Values estimated by a neural network for known or invented materials (not calculations):

We ran an ML model of a dielectric-dependent hybrid+SOC on PbHfO3/SrHf0.25Ti0.75O3 on Ba0.5Pb0.5TiO3(001) (remark: this method failed a lab check) and found that its conduction band lineup (SrHf0.25Ti0.75O3 measured from PbHfO3) is -0.26 eV.
When La7Ga8Cu16B8Ru (space group #129) is calculated with ML-DFT (r2SCAN), the predicted band gap is 0.00 eV.
When Sb(0001) on Ti-ended CaTiO3(010) (orthorhombic perovskite structure) is calculated with ML-r2SCAN+rVV10 (remark: this method failed a lab check), the interfacial work of separation is 0.41 J m-2.
When SrGa2O4 (space group #62) is calculated with ML-DFT (PBEsol) (remark: without LO-TO splitting), the highest-frequency Γ mode without LO–TO splitting is 652 cm^-1.